compound; symmetry; method; bulk modulus [GPa]
PtAu6Zn; I4/mmm; ML-DFT-r2SCAN; 162
BaHfReO6; P312; ML-DFT-r2SCAN; 90
YCoNiGe₂; R-3m, #166; ML-DFT-r2SCAN; 125
BaSrPr₄NiAgRu; P-42m, #111; ML-r2SCAN+rVV10; 28.6
SrMg₅As₄; P-3m1, #164; ML-r2SCAN+rVV10; 56
CsSrN; P6₃mc, #186; ML-DFT-r2SCAN; 26.5
Sr8LaZrTi5TaO24; Cm; ML-DFT-r2SCAN; 158
La₅Ga₂Bi; I4/mcm, #140; ML-DFT-r2SCAN; 43.7
Hf₂BiO₄H₄; P2₁/m, #11; ML-DFT-r2SCAN; 83
CrPd₄Au₂; P1, #1; ML-DFT-r2SCAN; 164
ScC₄Zn₈; I4/mmm, #139; ML-DFT-r2SCAN; 126
Ti5Ru6Sn; Immm; ML-DFT-r2SCAN; 230
GdMgCoSi₅O₂; P1, #1; ML-DFT-r2SCAN; 111
La₂WC₂; P4₂/mnm, #136; ML-DFT-PBEsol; 125
Zr5Ge3Mn; P63/mcm; ML-DFT-r2SCAN; 123
Ca₃In₂Cu₁₀; Pmmm, #47; ML-DFT-r2SCAN; 83